Properties predicted by machine learning for real and hypothetical materials (not simulated directly).

Compound & Space group & Theory & Result \\
\hline
CuGeSbSe & R3m, rhombohedral & ML-r2SCAN meta-GGA & mean linear thermal expansion at 300 K 9 ppm/K \\
Ba2La3In5 & P4/mmm, tetragonal & ML-r2SCAN meta-GGA & mean linear thermal expansion at 300 K 16 ppm/K \\
BaLaCuTe3 & P21/c & ML-r2SCAN+rVV10, quasi-harmonic to first order & mean linear thermal expansion at 300 K by r2SCAN 15 10⁻⁶/K \\
Cu16Te7 & Pbcn, orthorhombic & ML-r2SCAN, quasi-harmonic to first order & mean linear thermal expansion at 300 K by r2SCAN 22 10⁻⁶/K \\
Li3N & Pm-3n, cubic & ML-r2SCAN+rVV10, quasi-harmonic to first order & mean linear thermal expansion at 300 K by r2SCAN 27 10⁻⁶/K \\
BaSiN2 & Cmce, orthorhombic & ML-r2SCAN, quasi-harmonic to first order & mean linear thermal expansion at 300 K by r2SCAN 9 10⁻⁶/K \\
Ra8Y7Bi8GaSe32 & Cm, monoclinic & ML-r2SCAN, quasi-harmonic to first order & mean linear thermal expansion at 300 K by r2SCAN 13 10⁻⁶/K \\
Zn4O3S & R3m, rhombohedral & ML-r2SCAN meta-GGA & mean linear thermal expansion at 300 K 5 ppm/K \\
Hf7VN8 & Fm-3m, cubic & ML-r2SCAN meta-GGA & mean linear thermal expansion at 300 K 6 ppm/K \\
CdB4Sb4Se & R3m & ML-r2SCAN+rVV10, quasi-harmonic to first order & mean linear thermal expansion at 300 K by r2SCAN 6 10⁻⁶/K \\
GaGe4V20S40 & I-4, tetragonal & ML-r2SCAN+rVV10, quasi-harmonic to first order & mean linear thermal expansion at 300 K by r2SCAN 9 10⁻⁶/K \\
ScVWSn & F-43m, cubic & ML-r2SCAN, quasi-harmonic to first order & mean linear thermal expansion at 300 K by r2SCAN 9 10⁻⁶/K \\
BaSb2B4O12 & C2/c, monoclinic & ML-r2SCAN meta-GGA & mean linear thermal expansion at 300 K 5 ppm/K \\
Ca7Y8ScIn8 & P-62m & ML-r2SCAN meta-GGA & mean linear thermal expansion at 300 K 13 ppm/K \\
AgCd2GaS4 & I-42m, tetragonal & ML-r2SCAN meta-GGA & mean linear thermal expansion at 300 K 5 ppm/K \\
Th3Ni3Bi4 & I-43d, cubic & ML-r2SCAN meta-GGA & mean linear thermal expansion at 300 K 11 ppm/K \\
TiTaAlC & P-3m1, trigonal & ML-r2SCAN, quasi-harmonic to first order & mean linear thermal expansion at 300 K by r2SCAN 6 10⁻⁶/K \\
Ge2OSe & Pm, monoclinic & ML-r2SCAN+rVV10 & mean linear thermal expansion at 300 K 12 ppm/K \\
Ni6BAs2 & P-62m, hexagonal & ML-r2SCAN, quasi-harmonic to first order & mean linear thermal expansion at 300 K by r2SCAN 14 10⁻⁶/K \\
Fe2Pd2Au & C2/m, monoclinic & ML-r2SCAN, quasi-harmonic to first order & mean linear thermal expansion at 300 K by r2SCAN 14 10⁻⁶/K \\
La3BiO6 & Cmc21, orthorhombic & ML-r2SCAN, quasi-harmonic to first order & mean linear thermal expansion at 300 K by r2SCAN 9 10⁻⁶/K \\
Zr2CoAs & P21/m & ML-r2SCAN meta-GGA & mean linear thermal expansion at 300 K 9 ppm/K \\
Tl2NiSnO6 & C2, monoclinic & ML-r2SCAN meta-GGA & mean linear thermal expansion at 300 K 8 ppm/K \\
Na3Ag2F4 & P3m1, trigonal & ML-r2SCAN, quasi-harmonic to first order & mean linear thermal expansion at 300 K by r2SCAN 27 10⁻⁶/K \\
AgZnIn & P3m1 & ML-r2SCAN meta-GGA & mean linear thermal expansion at 300 K 24 ppm/K \\
alpha-FeSi2 & - & ML-r2SCAN meta-GGA & mean linear thermal expansion at 300 K 8 ppm/K \\
PuCaS2 & R-3m, rhombohedral & ML-r2SCAN+rVV10, quasi-harmonic to first order & mean linear thermal expansion at 300 K by r2SCAN 12 10⁻⁶/K \\
CsLiMo3O10 & Pnma, orthorhombic & ML-r2SCAN, quasi-harmonic to first order & mean linear thermal expansion at 300 K by r2SCAN 19 10⁻⁶/K \\
Al6V2Zn4O17 & P3m1 & ML-r2SCAN meta-GGA & mean linear thermal expansion at 300 K 5 ppm/K \\
LiMg2SbP & P21, monoclinic & ML-r2SCAN meta-GGA & mean linear thermal expansion at 300 K 15 ppm/K \\
Ag6Mo2O7ClF3 & P3m1, trigonal & ML-r2SCAN meta-GGA & mean linear thermal expansion at 300 K 15 ppm/K \\
Na3RuO4 & C2/m, monoclinic & ML-r2SCAN, quasi-harmonic to first order & mean linear thermal expansion at 300 K by r2SCAN 20 10⁻⁶/K \\